amorphous (Ta₂O₅)₀.₆₅₂(Bi₂O₃)₀.₁₃₄(ZrO₂)₀.₂₁₄; ML-r2SCAN+rVV10 (remark: a learned potential made the glass); density: 7.62 g/cm³